ML-PBEsol + SOC predicts that Ca3Sb9MoPt in P21 has a resistivity ρ at 300 K of 105 μΩ cm.

ML-r2SCAN+rVV10 gives the (10-6) face of Rb2SiBr4 in P21/m a γ_surf of 0.17 J/m2.

ML-r2SCAN predicts that LaMgAsO in R3 (at T = 300 K) has a kL (no isotope scattering) of 5.2 W/m·K.

ML-r2SCAN predicts that Sc2IrBa in Pmma has an enthalpy of formation of -0.53 eV atom⁻¹.